Estimates, from a fitted model

compound | ML-estimated thermal conductivity [W/m·K]
CaTm2S4: 2.37
Sm1.4Pr0.6O3: 2.10
Zr2Sb2S7: 1.66
LuSr4Sc3O10: 1.78
HfNi6GeMo: 9.5
AsNbPt: 3.28
Zn(LiO)2: 7.8
La8ZnAuSe7O9: 1.57